Estimates from a network trained on simulations for possibly hypothetical materials (not simulated directly):

With an ML model of a dielectric-dependent hybrid+SOC, we obtain for the Sr0.5Ba0.5TiO3/barium titanate heterojunction, strained to KNb0.75Sb0.25O3 (001) (remark: this method failed a lab check) an electron barrier from the first layer into the second of 0.0 eV.
With an ML model of a dielectric-dependent hybrid+SOC, we obtain for the Na0.5K0.5NbO3/calcium zirconate heterojunction, strained to CaZrO3 (001) (remark: this method failed a lab check) an electron barrier from the first layer into the second of 2.7 eV.
With an ML model of a dielectric-dependent hybrid+SOC, we obtain for the LaY0.25Al0.75O3/strontium germanate heterojunction, strained to SrGeO3 (001) (remark: this method failed a lab check) an electron barrier from the first layer into the second of -3.6 eV.
Calculations on the Pb0.5Ca0.5ZrO3/strontium germanate heterojunction, strained to CaZrO3 (001) with an ML model of a dielectric-dependent hybrid+SOC (remark: this method failed a lab check) yield an electron barrier from the first layer into the second of -2.9 eV.
With an ML model of a dielectric-dependent hybrid+SOC, we obtain for Ba0.5Pb0.5HfO3/Ba0.5Ca0.5Zr0.25Hf0.75O3 on SrTiO3(001) (remark: this method failed a lab check) an electron barrier from the first layer into the second of 1.0 eV.
Calculations on NaNbO3/YInO3 on LaAlO3(001) with an ML model of a dielectric-dependent hybrid+SOC (remark: this method failed a lab check) yield an electron barrier from the first layer into the second of 1.9 eV.
Calculations on β-Al1.25Ir0.5Ga0.25O3/β-Al0.25In0.25Ga1.5O3 on β-AlGaO3(010) with an ML model of a dielectric-dependent hybrid+SOC (remark: this method failed a lab check) yield an electron barrier from the first layer into the second of -0.9 eV.
With an ML model of a dielectric-dependent hybrid+SOC, we obtain for PbSnO3/KNbO3 on AgTaO3(001) (remark: this method failed a lab check) an electron barrier from the first layer into the second of -0.8 eV.
With an ML model of a dielectric-dependent hybrid+SOC, we obtain for La0.5Bi0.5LuO3/PbHfO3 on BaZrO3(001) (remark: this method failed a lab check) an electron barrier from the first layer into the second of -0.6 eV.
With an ML model of a dielectric-dependent hybrid+SOC, we obtain for the sodium niobate/PbHf0.25Zr0.75O3 heterojunction, strained to Sr0.5Pb0.5HfO3 (001) (remark: this method failed a lab check) an electron barrier from the first layer into the second of 1.0 eV.
Calculations on the lead titanate/barium titanate heterojunction, strained to Sr0.5Pb0.5Hf0.5Sn0.5O3 (001) with an ML model of a dielectric-dependent hybrid+SOC (remark: this method failed a lab check) yield an electron barrier from the first layer into the second of 0.0 eV.
With an ML model of a dielectric-dependent hybrid+SOC, we obtain for the KSb0.75Nb0.25O3/Ca0.5Pb0.5Sn0.25Ti0.75O3 heterojunction, strained to SrTiO3 (001) (remark: this method failed a lab check) an electron barrier from the first layer into the second of 0.8 eV.
Calculations on the β-Ga1.5Al0.5O3/β-Ga0.75Al1.25O3 heterojunction, strained to β-Al0.25In0.25Ga1.5O3 (010) with an ML model of a dielectric-dependent hybrid+SOC (remark: this method failed a lab check) yield an electron barrier from the first layer into the second of 0.8 eV.
Calculations on the strontium zirconate/Ag0.5K0.5NbO3 heterojunction, strained to SrZrO3 (001) with an ML model of a dielectric-dependent hybrid+SOC (remark: this method failed a lab check) yield an electron barrier from the first layer into the second of -2.4 eV.
With an ML model of a dielectric-dependent hybrid+SOC, we obtain for the β-Ga1.75Al0.25O3/β-Ga2O3 heterojunction, strained to β-Al1.25Ga0.75O3 (−201) (remark: this method failed a lab check) an electron barrier from the first layer into the second of -0.2 eV.
Calculations on the β-In0.5Al0.5GaO3/β-AlGa0.5In0.5O3 heterojunction, strained to β-Ga2O3 (−201) with an ML model of a dielectric-dependent hybrid+SOC (remark: this method failed a lab check) yield an electron barrier from the first layer into the second of 0.2 eV.
With an ML model of a dielectric-dependent hybrid+SOC, we obtain for the β-Al1.5In0.25Ga0.25O3/β-Ga0.75Al1.25O3 heterojunction, strained to β-Al0.5Ga1.5O3 (−201) (remark: this method failed a lab check) an electron barrier from the first layer into the second of 0.0 eV.
With an ML model of a dielectric-dependent hybrid+SOC, we obtain for the β-Ga1.5Al0.5O3/β-Ga0.75Al1.25O3 heterojunction, strained to β-Al0.75In0.5Ga0.75O3 (−201) (remark: this method failed a lab check) an electron barrier from the first layer into the second of 0.7 eV.
With an ML model of a dielectric-dependent hybrid+SOC, we obtain for β-Al0.5Ga1.5O3/β-Al0.25In0.25Ga1.5O3 on β-Al0.5In0.25Ga1.25O3(010) (remark: this method failed a lab check) an electron barrier from the first layer into the second of -0.5 eV.
With an ML model of a dielectric-dependent hybrid+SOC, we obtain for the Pb0.5Ba0.5ZrO3/strontium zirconate heterojunction, strained to K0.5Ag0.5TaO3 (001) (remark: this method failed a lab check) an electron barrier from the first layer into the second of 0.8 eV.
Calculations on BaZrO3/Ba0.5Pb0.5Zr0.5Sn0.5O3 on BaZr0.5Sn0.5O3(001) with an ML model of a dielectric-dependent hybrid+SOC (remark: this method failed a lab check) yield an electron barrier from the first layer into the second of -0.1 eV.
Calculations on LaAl0.75Sc0.25O3/KTaO3 on SrTiO3(001) with an ML model of a dielectric-dependent hybrid+SOC (remark: this method failed a lab check) yield an electron barrier from the first layer into the second of -2.4 eV.
Calculations on the Pb0.5Ba0.5TiO3/Pb0.5Ca0.5SnO3 heterojunction, strained to SrTiO3 (001) with an ML model of a dielectric-dependent hybrid+SOC (remark: this method failed a lab check) yield an electron barrier from the first layer into the second of 0.9 eV.
Calculations on the KNb0.5Ta0.5O3/BiSc0.75Al0.25O3 heterojunction, strained to SrSn0.5Ti0.5O3 (001) with an ML model of a dielectric-dependent hybrid+SOC (remark: this method failed a lab check) yield an electron barrier from the first layer into the second of 0.9 eV.
Calculations on the sodium antimonate/lanthanum gallate heterojunction, strained to SrTiO3 (001) with an ML model of a dielectric-dependent hybrid+SOC (remark: this method failed a lab check) yield an electron barrier from the first layer into the second of 3.1 eV.
Calculations on NaTa0.25Sb0.75O3/YAl0.5Sc0.5O3 on Ba0.5Pb0.5TiO3(001) with an ML model of a dielectric-dependent hybrid+SOC (remark: this method failed a lab check) yield an electron barrier from the first layer into the second of 3.2 eV.
With an ML model of a dielectric-dependent hybrid+SOC, we obtain for SrHfO3/BaHf0.75Ti0.25O3 on SrZrO3(001) (remark: this method failed a lab check) an electron barrier from the first layer into the second of -1.7 eV.
Calculations on the β-Al1.25In0.25Ga0.5O3/β-Al1.25In0.5Ga0.25O3 heterojunction, strained to β-Al0.5Ga1.5O3 (−201) with an ML model of a dielectric-dependent hybrid+SOC (remark: this method failed a lab check) yield an electron barrier from the first layer into the second of -0.2 eV.
Calculations on the NaSb0.75Ta0.25O3/lead titanate heterojunction, strained to LaAl0.5Ga0.5O3 (001) with an ML model of a dielectric-dependent hybrid+SOC (remark: this method failed a lab check) yield an electron barrier from the first layer into the second of -0.3 eV.
Calculations on the Ag0.5K0.5NbO3/SrSn0.25Hf0.75O3 heterojunction, strained to Sr0.5Pb0.5HfO3 (001) with an ML model of a dielectric-dependent hybrid+SOC (remark: this method failed a lab check) yield an electron barrier from the first layer into the second of 3.1 eV.
Calculations on the CaGe0.25Hf0.75O3/lead titanate heterojunction, strained to PbSnO3 (001) with an ML model of a dielectric-dependent hybrid+SOC (remark: this method failed a lab check) yield an electron barrier from the first layer into the second of -2.6 eV.
Calculations on the LaLu0.5Al0.5O3/sodium tantalate heterojunction, strained to Ba0.5Ca0.5SnO3 (001) with an ML model of a dielectric-dependent hybrid+SOC (remark: this method failed a lab check) yield an electron barrier from the first layer into the second of -2.6 eV.